Estimates, from a fitted model

# ML-estimated zero-frequency dielectric constant
La<sub>3</sub>Dy<sub>2</sub>Al<sub>2</sub>GaO<sub>12</sub> is 15.8
CaIn<sub>2</sub>Cu<sub>2</sub>O<sub>6</sub> is 17.9
Ba<sub>2</sub>NdVO<sub>6</sub> is 21.1
Y<sub>0.2</sub>Al<sub>0.8</sub>N is 13.1
Rb<sub>3</sub>KW<sub>2</sub>O<sub>8</sub> is 6.6
GeH<sub>2</sub> (germanium dihydride) is 6.5
KCeO<sub>2</sub> is 15.1
TaRuInO<sub>6</sub> is 24.0
Lu<sub>2</sub>SF<sub>4</sub> is 11.6
Au<sub>2</sub>S<sub>4</sub>O<sub>11</sub> is 6.0
MnAg2WCl10 is 6.9
Tb<sub>2</sub>CoBO<sub>6</sub> is 13.7
Zr<sub>0.9</sub>Sc<sub>0.1</sub>O<sub>1.9009</sub> is 27.5
K<sub>3</sub>TaO<sub>4</sub> is 8.0
CdHfS3 is 25.2
BaTa<sub>2</sub>B<sub>2</sub>O<sub>9</sub> is 27.2
GdTaIrO<sub>6</sub> is 19.4
CoB<sub>1.2</sub>N<sub>0.8</sub>F<sub>8</sub> is 3.50
AsAg<sub>2</sub>PO<sub>6</sub> is 9.3
CdBTiO<sub>4</sub>(OH) is 14.6
H<sub>2</sub>MoO<sub>4</sub> is 8.0
Sb<sub>2</sub>Co<sub>3</sub>Se<sub>8</sub> (P2<sub>1</sub>/c, No. 14) is 23.0
YbNdO<sub>3</sub> (Pnma, No. 62) is 23.4
Sr<sub>3</sub>CaNb<sub>2</sub>O<sub>9</sub> is 32.8